Calculated results with some random noise added

HfO2 in #29, La_Hf–Sr_Hf pair
functional: approximate HSE06
remark: the host may rearrange around La_Hf–Sr_Hf(0)
E_bind for La_Hf^{0} + Sr_Hf^{0} → (La_Hf-Sr_Hf)^{0} (energy cost of separating the pair): 0.23 eV

alpha-quartz SiO2 in P3221, B on Si's site next to Sn on Si's site
functional: approximate HSE06
E_bind for B_Si^{0} + Sn_Si^{0} → (B_Si-Sn_Si)^{0} (energy cost of separating the pair): 0.43 eV

Ir in Fm-3m, Ga migration by the vacancy mechanism, fcc, on Ir's site, paired with a vacancy of Ir
functional: approximate r2SCAN
migration barrier for 3D percolation: 2.75 eV

A-La2O3, N_O–Zr_La pair
functional: approximate HSE06
remark: the host may rearrange around N_O–Zr_La(+6); N_O–Zr_La(+6) may not be converged; the host may rearrange around N_O–Zr_La(+5); N_O–Zr_La(+5) may not be converged
(6+/5+) charge transition level above the VBM: 1.54 eV

4H-SiC, Vac_Si–O_i pair
functional: approximate HSE06
remark: v_Si–O_i(0) can rearrange into a lower defect; v_Si–O_i can rearrange into a lower defect; v_Si can rearrange into a lower defect
E_bind for EF at midgap (energy cost of separating the pair): 2.77 eV

beta-Si3N4 in #176, C_N–H_i pair
functional: approximate HSE06
E_bind for C_N^{+} + H_i^{+} → (C_N-H_i)^{2+} (energy cost of separating the pair): -0.76 eV

hexagonal BN, Zr_i migration, charge state +2, unpaired electrons: 2
functional: approximate HSE06
migration barrier in the (0 0 1) plane: 0.88 eV

diamond-cubic Ge in #227, P_Ge–F_i pair
functional: approximate HSE06
E_bind for EF at the CBM (energy cost of separating the pair): 0.77 eV